Machine-learning estimates, not calculations

compound & functional & remark & result \\
\hline
Fm-3m Th(100) on Pnma Cr3C2(100) & estimated r2SCAN+rVV10 & - & separation work 3.47 J/m^2 \\
AuCu3-type TmIn$_{3}$(111) on hexagonal indium nitride (11$\bar{2}$0) & estimated r2SCAN+rVV10 & this method failed a lab check: work of separation & separation work 1.97 J/m^2 \\
cubic cadmium telluride (100) on hexagonal molybdenum disulfide (0001) & estimated r2SCAN+rVV10 & - & separation work 0.25 J/m^2 \\
C2/m TiO(20-1) on I4/mcm KN3(001) & estimated r2SCAN+rVV10 & this method failed a lab check: work of separation & separation work 1.08 J/m^2 \\
trigonal discandium carbide (01$\bar{1}$1) on rhombohedral bismuth(01$\bar{1}$2) & estimated r2SCAN+rVV10 & - & separation work 1.79 J/m^2 \\
cubic YIr$_{2}$(110) on tetragonal Nb$_{5}$Te$_{4}$(100) & estimated r2SCAN+rVV10 & - & separation work 1.58 J/m^2 \\
monoclinic Ni$_{3}$Sn$_{4}$(20$\bar{1}$) on rhombohedral RbHoS$_{2}$(11$\bar{2}$0) & estimated r2SCAN+rVV10 & this method failed a lab check: work of separation & separation work 0.93 J/m^2 \\
α-Mg$_{3}$Sb$_{2}$(0001) on β-ZrMo$_{2}$O$_{8}$(20$\bar{1}$) & estimated r2SCAN+rVV10 & - & separation work 1.23 J/m^2 \\
L12 HfIr$_{3}$(111) on monoclinic molybdenum dioxide (10$\bar{1}$) & estimated r2SCAN+rVV10 & - & separation work 2.92 J/m^2 \\
yttrium(0001) coating on titanium dioxide (101) (anatase type) & estimated r2SCAN+rVV10 & this method failed a lab check: a work of adhesion's change between two substrates & ideal work of separation (W$_{sep}$) 2.85 J/m^2 \\
hexagonal AuSn(10$\bar{1}$0) on rock-salt potassium fluoride (100) & estimated r2SCAN+rVV10 & this method failed a lab check: work of separation & separation work 0.28 J/m^2 \\
orthorhombic LaRh(010) on tetragonal Ta$_{2}$Ni(110) & estimated r2SCAN+rVV10 & - & separation work 3.18 J/m^2 \\